# Neural-network predictions for possibly hypothetical materials (not calculations)

We ran an ML model of a dielectric-dependent hybrid + spin-orbit coupling on LaxBi1−xInO3 (x = 0.5)/PbTiO3, (001) orientation, at the in-plane lattice constant of K0.5Ag0.5Ta0.75Sb0.25O3 (remark: this method failed a lab check) and found that its conduction band offset E_c(PbTiO3) − E_c(La0.5Bi0.5InO3) is -1.32 eV. When β-(AlxGa1−x)2O3 (x = 0.375)/β-AlInxGa1−xO3 (x = 0.5), (010) orientation, at the in-plane lattice constant of β-Ga2O3 is calculated with an ML model of a dielectric-dependent hybrid + spin-orbit coupling (remark: this method failed a lab check), the conduction band offset E_c(β-AlIn0.5Ga0.5O3) − E_c(β-Al0.75Ga1.25O3) is -0.74 eV. When SrZrO3/K0.5Na0.5Ta0.5Nb0.5O3, (001) orientation, at the in-plane lattice constant of PrScO3 is calculated with an ML model of a dielectric-dependent hybrid + spin-orbit coupling (remark: this method failed a lab check), the conduction band offset E_c(K0.5Na0.5Ta0.5Nb0.5O3) − E_c(SrZrO3) is -2.11 eV. When KTaO3/PbSnxTi1−xO3 (x = 0.75), (001) orientation, at the in-plane lattice constant of SrTiO3 is calculated with an ML model of a dielectric-dependent hybrid + spin-orbit coupling (remark: this method failed a lab check), the conduction band offset E_c(PbSn0.75Ti0.25O3) − E_c(KTaO3) is 0.41 eV. When Sr0.5Ca0.5Hf0.25Sn0.75O3/BaxSr1−xTiO3 (x = 0.5), (001) orientation, at the in-plane lattice constant of Sr0.5Pb0.5ZrO3 is calculated with an ML model of a dielectric-dependent hybrid + spin-orbit coupling (remark: this method failed a lab check), the conduction band offset E_c(Ba0.5Sr0.5TiO3) − E_c(Sr0.5Ca0.5Hf0.25Sn0.75O3) is -1.03 eV. When SrSnxGe1−xO3 (x = 0.25)/PbSnO3, (001) orientation, at the in-plane lattice constant of SrTiO3 is calculated with an ML model of a dielectric-dependent hybrid + spin-orbit coupling (remark: this method failed a lab check), the conduction band offset E_c(PbSnO3) − E_c(SrSn0.25Ge0.75O3) is 1.26 eV. When β-AlGaO3/β-(AlxGa1−x)2O3 (x = 0.375), (−201) orientation, at the in-plane lattice constant of β-AlIn0.5Ga0.5O3 is calculated with an ML model of a dielectric-dependent hybrid + spin-orbit coupling (remark: this method failed a lab check), the conduction band offset E_c(β-Al0.75Ga1.25O3) − E_c(β-AlGaO3) is -0.24 eV. When PbZrxTi1−xO3 (x = 0.25)/YLuO3, (001) orientation, at the in-plane lattice constant of KTaO3 is calculated with an ML model of a dielectric-dependent hybrid + spin-orbit coupling (remark: this method failed a lab check), the conduction band offset E_c(YLuO3) − E_c(PbZr0.25Ti0.75O3) is 3.46 eV. We ran an ML model of a dielectric-dependent hybrid + spin-orbit coupling on β-AlGaO3/β-Al1.5Ga0.5O3 on β-Al1.5In0.5O3(−201) (remark: this method failed a lab check) and found that its conduction band offset E_c(β-Al1.5Ga0.5O3) − E_c(β-AlGaO3) is 0.38 eV. When β-Al1.5Ga0.5O3/β-Al1.25In0.25Ga0.5O3 on β-Al0.5Ga1.5O3(010) is calculated with an ML model of a dielectric-dependent hybrid + spin-orbit coupling (remark: this method failed a lab check), the conduction band offset E_c(β-Al1.25In0.25Ga0.5O3) − E_c(β-Al1.5Ga0.5O3) is -0.79 eV. When LaScxIn1−xO3 (x = 0.75)/LaScO3, (001) orientation, at the in-plane lattice constant of SrTiO3 is calculated with an ML model of a dielectric-dependent hybrid + spin-orbit coupling (remark: this method failed a lab check), the conduction band offset E_c(LaScO3) − E_c(LaSc0.75In0.25O3) is -0.30 eV. We ran an ML model of a dielectric-dependent hybrid + spin-orbit coupling on β-(AlxGa1−x)2O3 (x = 0.625)/β-Ga2O3, (−201) orientation, at the in-plane lattice constant of β-Ga2O3 (remark: this method failed a lab check) and found that its conduction band offset E_c(β-Ga2O3) − E_c(β-Al1.25Ga0.75O3) is -1.04 eV. We ran an ML model of a dielectric-dependent hybrid + spin-orbit coupling on β-(InxGa1−x)2O3 (x = 0.125)/β-Al0.25In0.25Ga1.5O3, (−201) orientation, at the in-plane lattice constant of β-Al0.5Ga1.5O3 (remark: this method failed a lab check) and found that its conduction band offset E_c(β-Al0.25In0.25Ga1.5O3) − E_c(β-In0.25Ga1.75O3) is 0.16 eV. We ran an ML model of a dielectric-dependent hybrid + spin-orbit coupling on PbTiO3/BaTixGe1−xO3 (x = 0.5), (001) orientation, at the in-plane lattice constant of SrTiO3 (remark: this method failed a lab check) and found that its conduction band offset E_c(BaTi0.5Ge0.5O3) − E_c(PbTiO3) is 0.94 eV. We ran an ML model of a dielectric-dependent hybrid + spin-orbit coupling on β-(AlxGa1−x)2O3 (x = 0.125)/β-Ga2O3, (−201) orientation, at the in-plane lattice constant of β-Al1.25In0.25Ga0.5O3 (remark: this method failed a lab check) and found that its conduction band offset E_c(β-Ga2O3) − E_c(β-Al0.25Ga1.75O3) is -0.17 eV. We ran an ML model of a dielectric-dependent hybrid + spin-orbit coupling on β-(InxGa1−x)2O3 (x = 0.25)/β-(AlxGa1−x)2O3 (x = 0.375), (010) orientation, at the in-plane lattice constant of β-Al1.25Ga0.75O3 (remark: this method failed a lab check) and found that its conduction band offset E_c(β-Al0.75Ga1.25O3) − E_c(β-In0.5Ga1.5O3) is 1.45 eV. We ran an ML model of a dielectric-dependent hybrid + spin-orbit coupling on β-AlGaO3/β-Al0.75In0.25GaO3 on β-Al0.5Ga1.5O3(001) (remark: this method failed a lab check) and found that its conduction band offset E_c(β-Al0.75In0.25GaO3) − E_c(β-AlGaO3) is -0.52 eV. When CaSnO3/AgTa0.5Sb0.5O3 on PbSnO3(001) is calculated with an ML model of a dielectric-dependent hybrid + spin-orbit coupling (remark: this method failed a lab check), the conduction band offset E_c(AgTa0.5Sb0.5O3) − E_c(CaSnO3) is 0.07 eV. We ran an ML model of a dielectric-dependent hybrid + spin-orbit coupling on β-Al0.25In0.25Ga1.5O3/β-(AlxGa1−x)2O3 (x = 0.75), (010) orientation, at the in-plane lattice constant of β-Ga2O3 (remark: this method failed a lab check) and found that its conduction band offset E_c(β-Al1.5Ga0.5O3) − E_c(β-Al0.25In0.25Ga1.5O3) is 1.47 eV. We ran an ML model of a dielectric-dependent hybrid + spin-orbit coupling on LaGaO3/KxAg1−xSbO3 (x = 0.5), (001) orientation, at the in-plane lattice constant of NaNbO3 (remark: this method failed a lab check) and found that its conduction band offset E_c(K0.5Ag0.5SbO3) − E_c(LaGaO3) is -4.01 eV. We ran an ML model of a dielectric-dependent hybrid + spin-orbit coupling on PbHfxTi1−xO3 (x = 0.25)/LaScO3, (001) orientation, at the in-plane lattice constant of SrTiO3 (remark: this method failed a lab check) and found that its conduction band offset E_c(LaScO3) − E_c(PbHf0.25Ti0.75O3) is 2.79 eV. We ran an ML model of a dielectric-dependent hybrid + spin-orbit coupling on β-(AlxGa1−x)2O3 (x = 0.25)/β-AlxIn1−xGaO3 (x = 0.75), (−201) orientation, at the in-plane lattice constant of β-Al1.25In0.5Ga0.25O3 (remark: this method failed a lab check) and found that its conduction band offset E_c(β-Al0.75In0.25GaO3) − E_c(β-Al0.5Ga1.5O3) is 0.22 eV. When PbZr0.25Ti0.75O3/KNbO3 on KTaO3(001) is calculated with an ML model of a dielectric-dependent hybrid + spin-orbit coupling (remark: this method failed a lab check), the conduction band offset E_c(KNbO3) − E_c(PbZr0.25Ti0.75O3) is -0.42 eV. When BiGaO3/KSbO3 on LaScO3(001) is calculated with an ML model of a dielectric-dependent hybrid + spin-orbit coupling (remark: this method failed a lab check), the conduction band offset E_c(KSbO3) − E_c(BiGaO3) is -2.52 eV. When β-Al1.5In0.25Ga0.25O3/β-AlGaO3, (−201) orientation, at the in-plane lattice constant of β-Al1.25In0.5Ga0.25O3 is calculated with an ML model of a dielectric-dependent hybrid + spin-orbit coupling (remark: this method failed a lab check), the conduction band offset E_c(β-AlGaO3) − E_c(β-Al1.5In0.25Ga0.25O3) is -0.21 eV. We ran an ML model of a dielectric-dependent hybrid + spin-orbit coupling on β-(InxGa1−x)2O3 (x = 0.25)/β-AlGaO3, (−201) orientation, at the in-plane lattice constant of β-Al1.5Ga0.5O3 (remark: this method failed a lab check) and found that its conduction band offset E_c(β-AlGaO3) − E_c(β-In0.5Ga1.5O3) is 1.28 eV. We ran an ML model of a dielectric-dependent hybrid + spin-orbit coupling on KTaxNb1−xO3 (x = 0.25)/LaLuO3, (001) orientation, at the in-plane lattice constant of NdScO3 (remark: this method failed a lab check) and found that its conduction band offset E_c(LaLuO3) − E_c(KTa0.25Nb0.75O3) is 3.87 eV. When YxBi1−xScO3 (x = 0.5)/CaSnO3, (001) orientation, at the in-plane lattice constant of SrTiO3 is calculated with an ML model of a dielectric-dependent hybrid + spin-orbit coupling (remark: this method failed a lab check), the conduction band offset E_c(CaSnO3) − E_c(Y0.5Bi0.5ScO3) is -0.86 eV. We ran an ML model of a dielectric-dependent hybrid + spin-orbit coupling on KNbO3/SrHfO3, (001) orientation, at the in-plane lattice constant of KTaO3 (remark: this method failed a lab check) and found that its conduction band offset E_c(SrHfO3) − E_c(KNbO3) is 3.05 eV. When KTaO3/KxNa1−xTaO3 (x = 0.5), (001) orientation, at the in-plane lattice constant of KNbO3 is calculated with an ML model of a dielectric-dependent hybrid + spin-orbit coupling (remark: this method failed a lab check), the conduction band offset E_c(K0.5Na0.5TaO3) − E_c(KTaO3) is 0.12 eV. We ran an ML model of a dielectric-dependent hybrid + spin-orbit coupling on PbTiO3/KTaxNb1−xO3 (x = 0.25), (001) orientation, at the in-plane lattice constant of BaSn0.5Ge0.5O3 (remark: this method failed a lab check) and found that its conduction band offset E_c(KTa0.25Nb0.75O3) − E_c(PbTiO3) is -0.38 eV. We ran an ML model of a dielectric-dependent hybrid + spin-orbit coupling on β-Al0.25In0.25Ga1.5O3/β-(AlxGa1−x)2O3 (x = 0.75), (−201) orientation, at the in-plane lattice constant of β-In2O3 (remark: this method failed a lab check) and found that its conduction band offset E_c(β-Al1.5Ga0.5O3) − E_c(β-Al0.25In0.25Ga1.5O3) is 0.92 eV.